Properties predicted by machine learning for possibly hypothetical materials (not first-principles results):

compound  space group  case  method  remark  result
Au(110)/ML α-In₂Se₃ (octahedral In down)  -  -  ML-r2SCAN+rVV10  -  work of adhesion W_adh for rigid separation 0.87 J m⁻²
C₁₁H₁₀F₂S₂  P-1  -  ML-r2SCAN+rVV10  -  effective mass of electrons 4.6 m_e
Nb₂Ga₂C  P-3m1  -  ML-r2SCAN  -  formation enthalpy -0.42 eV per atom
Ca₁₀Si₁₈Rh  P4/mbm  (211) surface plane  an ML model of the study of adsorption in HSE06+D4 (starting from r2SCAN's structures)  -  hydrogen adsorption energy E_ads at the HSE06-D4 level -0.74 eV
AuTi4S8  F-43m  (331) surface  ML-r2SCAN  -  electron work function 5.30 eV
amorphous 67.8SiO₂·11.5Al₂O₃·17.2TiO₂·3.4Sc₂O₃  -  -  ML-r2SCAN  a learned potential made the glass  predicted band gap including tail states 3.23 eV
Na14Ho13F53  P1  -  ML-r2SCAN  -  formation enthalpy -3.90 eV per atom
Pt  Fm-3m  dilute-limit Cu incorporation  ML-r2SCAN  -  heat of solution ΔH_sol from the pure element -0.45 eV
Pt₂Ga₃/AlN(000-1) stack  -  -  ML-r2SCAN with HSE06 band edges  this method failed a lab check  n-type barrier height 2.81 eV
BaZnO2  Pbca  -  ML-PBE0  -  total (electronic + ionic) dielectric constant 16.2
amorphous Y0.8Ti0.2O1.6 on InAlAs2  -  -  ML-r2SCAN with hybrid band edges  a learned potential made the glass; this method failed a lab check  electron barrier from InAlAs₂ into Y₀.₈Ti₀.₂O₁.₆ 1.62 eV
TaY/a-ZrO₂ interface  -  -  ML-r2SCAN  a learned potential made the glass  work of adhesion W_ad for rigid separation 4.16 J m⁻²
Ru(0001)/ML GeSe  -  -  ML-r2SCAN+rVV10 with HSE06 band edges  this method failed a lab check  n-type barrier height 0.81 eV
Al₃Zn₆GaP₈  Fmm2  Si(Al) center  an ML model of the study of a defect (r2SCAN, against HSE06's band edges, with one trapped carrier's self-interaction removed)  further charges may be stable  defect formation energy E_f (E_F at midgap, most favorable chemical potentials) 0.39 eV
Na₂Ge₄TeSe₅  Cmc2₁  -  ML-r2SCAN+rVV10  -  hole effective mass m_h* 0.98 m_e
BePd/AlN(10-10) stack  -  -  ML-r2SCAN with HSE06 band edges  this method failed a lab check  n-type barrier height 2.87 eV
amorphous In44V24Ga18Si14 oxide  -  -  ML-r2SCAN  a learned potential made the glass  ε_s 13.4
BL As₄Te₃Se₃  -  -  ML-r2SCAN+rVV10  this method failed a lab check  W_sep 0.332 J m⁻²
a-Al₀.₆₂Si₀.₃₈O₁.₃₁₄N₀.₂₅  -  -  ML-r2SCAN+rVV10  a learned potential made the glass  energy of formation from the elements -2.76 eV per atom
K₂WCl₆  C2/m  (001) surface plane, from the bulk band edges  ML-r2SCAN+U+rVV10  -  ionization energy 5.95 eV
Na5Gd4Si4O16F  I-4  -  ML-r2SCAN  -  hole effective mass m_h* 12.8 m_e
NbSi/a-HfO₂ interface, with 7 interfacial O atoms per nm²  -  -  ML-r2SCAN  a learned potential made the glass; this method failed a lab check  WF_eff 4.25 eV
Ca3BN3  P4/mmm  S on N's site, in the growth that favours it most  ML-r2SCAN with HSE06 band edges  further charges may be stable  formation energy for E_F in the middle of the band gap 0.70 eV
KPbBi  Imm2  v(Pb) (q = 0) center, lead chemical potential at its upper limit  ML-r2SCAN  -  formation energy 0.85 eV
crystalline MoTa/a-HfO₂ interface, with 7 interfacial O atoms per nm²  -  -  ML-r2SCAN  a learned potential made the glass  work of adhesion W_ad for rigid separation 2.73 J m⁻²
YAuSb  P3m1  (01-13) surface plane  ML-r2SCAN+rVV10  -  surface formation energy 0.97 J m⁻²
Pt2Zn3Ga  P-3m1  -  ML-r2SCAN, from the Fermi surface  -  average plasma frequency 6.85 eV
RaCaF₄  Cmc2₁  -  ML-r2SCAN+rVV10  -  effective mass of electrons 0.51 m_e
Ni₃Ca/a-HfO₂ interface  -  -  ML-r2SCAN  a learned potential made the glass  work of adhesion W_ad for rigid separation 2.57 J m⁻²
GdAs4O10  Pmm2  -  ML-r2SCAN+U  -  bulk modulus 63 GPa
a-Ga₃₀Sb₁₇S₅₃  -  -  an ML model of a learned potential  -  mass density 3.90 g cm⁻³
monolayer MoSi2N4 on Ni(100)  -  -  ML-r2SCAN+rVV10 with HSE06 band edges  this method failed a lab check  n-type barrier height 0.01 eV